Task: estimate the ML-r2SCAN+rVV10 result for the (012) face of ordered Mg0.5Cd0.5As2 (P2_1/c).
Answer: surface energy 0.66 J/m²

Task: estimate the ML-r2SCAN+rVV10 result for Pnma YFeO3(001) with a P2_13 CoSi(100) overlayer (remark: this method failed a lab check).
Answer: work of separation 2.00 J/m²

Q: What does ML-DFT (r2SCAN) give for the (103) face of LuPd2As2 (I4/mmm)?
A: The E_ads of CO (r2SCAN) is -0.90 eV.

Task: estimate the ML-HSE06, on the structure from r2SCAN result for Ce2Hg9SeS3O20 (Fmm2).
Answer: optical dielectric constant 4.00

Q: What does ML-hybrid DFT (HSE06) give for Cr on Sc's site in ScBO3 (Pnma) (remark: further charges may be stable)?
A: The (0/+1) CTL above the VBM is 0.95 eV.

Q: What does ML-DFT (r2SCAN) give for MgCl2·H2O (Pnma)?
A: The mh is 2.89 m_e.

Q: What does ML-hybrid DFT (HSE06) give for SbPO5 (P-1)?
A: The predicted band gap is 4.62 eV.

Q: What does ML-RPBE give for the (114) face of SrCa2Au4 (Immm)?
A: The H adsorption energy (RPBE) is 0.03 eV.

Task: estimate the ML-DFT (r2SCAN) result for amorphous Ga0.74La0.26O1.5 (remark: a learned potential made the glass).
Answer: predicted band gap (tail states included) 3.53 eV

Task: estimate the ML-DFT (r2SCAN) result for Sc2CdN (P6_3/mmc).
Answer: K0 98 GPa

Q: What does ML-r2SCAN+rVV10 give for Ag(001)/Bi2O3(−101) (remark: this method failed a lab check)?
A: The work of separation is 0.64 J/m².

Task: estimate the ML-r2SCAN+rVV10 result for amorphous Hf0.19P0.73Te0.08 (remark: a learned potential made the glass).
Answer: per-atom formation energy -0.44 eV atom⁻¹

Q: What does ML-hybrid DFT (HSE06) give for Y2MgMn2Ga2O10 (P4)?
A: The predicted band gap is 2.68 eV.

Task: estimate the ML-DFT (r2SCAN) result for Y5C4Zr (P4/mmm).
Answer: ΔHf -0.41 eV atom⁻¹

Task: estimate the ML model of a dielectric-dependent hybrid + SOC result for the β-AlxIn1−xGaO3 (x = 0.5)–β-(InxGa1−x)2O3 (x = 0.25) heterointerface on β-Ga2O3(010) (remark: this method failed a lab check).
Answer: valence band step from β-In0.5Ga1.5O3 to β-Al0.5In0.5GaO3 0.17 eV

Task: estimate the ML-DFT (r2SCAN) result for amorphous SiYOxNy (Si:Y = 59:41, O:N = 62:38) (remark: a learned potential made the glass).
Answer: ΔE_form -2.54 eV atom⁻¹